Estimates, from a fitted model

Table. ML-estimated fundamental gap [electronvolts].
Eu2ZnSi2S6O, 2.60
Ge0.12Sn0.88S, 1.23
Rb2ZrF4Br2, 4.77
CsLiB10.8Ga1.2H12 [Pna21, #33], 5.52
La3CuAlO7, 2.36
Mg2.9Ba0.1VO4, 2.97
Hf0.01Zr0.99O2, 5.35
GaAsS4, 2.78
HfP2C3NFO6, 4.66
LaSeI [Pnma, #62], 2.84
Ni0.8Cu0.2O, 2.51
AgIn1.5Fe0.5Se3I, 1.39
NaSr2Cu3S5, 0.80
Bi0.9Yb0.1VO4, 2.57
LaI1.2Cl1.8, 5.11
YTeCl [Cmce], 2.12
Cs3LaV3O12, 3.17
NaTa2TlV2O11, 2.50
Ca1.95Sr0.05MnO4, 1.69
MgTi2(VO5)2, 2.56
BaS2O7 [P-1, #2], 7.73
NdLaO4, 4.28
CsLuHgS3, 3.09
KGaSiTe4, 1.54
NaSiAgSe3, 2.38
Cu2CdIn2S5, 1.64
YAlTl2Se2S2, 2.03
Ca3In6O16Pd2, 2.06
Zn0.37Mg0.63Ga2O4, 4.88
KRb2HBiCl7, 3.50
Sc0.0102Al0.3298Ga1.52In0.14O3, 4.99
Rb2Pt0.75Rh0.25C2, 1.98